Surrogate-model predictions

## P-3m1 Ta2C(10-10) on P-31c Ti3O(0001)
ML-r2SCAN+rVV10 results
work per unit area to separate the interface into two free surfaces: 7.46 J/m2

## P4/mcc NbTe4(100) on I4/m Ti5Se4(100)
ML-r2SCAN+rVV10 results
work per unit area to separate the interface into two free surfaces: 0.64 J/m2

## orthorhombic perovskite-structured LaGaO3(100)–Au(111) interface
ML-r2SCAN+rVV10 results
remark: this method failed a lab check: a work of adhesion's change between two substrates
reversible work per unit area to separate the interface into two free surfaces: 0.83 J/m2

## P-6m2 LiPd(10-10) on P-1 CaGe2O5(100)
ML-r2SCAN+rVV10 results
remark: this method failed a lab check: work of separation
work per unit area to separate the interface into two free surfaces: 0.95 J/m2

## film of fcc Pt(100) on hexagonal AuSn(10-11)
ML-r2SCAN+rVV10 results
work per unit area to separate the interface into two free surfaces: 3.36 J/m2

## film of tetragonal MoO2(001) on trigonal HfTe2(0001)
ML-r2SCAN+rVV10 results
work per unit area to separate the interface into two free surfaces: 0.76 J/m2

## film of orthorhombic Ir2Si(001) on trigonal PtSe2(0001)
ML-r2SCAN+rVV10 results
work per unit area to separate the interface into two free surfaces: 1.2 J/m2

## film of C15 HfMo2(100) on cubic MgSe(100)
ML-r2SCAN+rVV10 results
remark: this method failed a lab check: work of separation
work per unit area to separate the interface into two free surfaces: 2.01 J/m2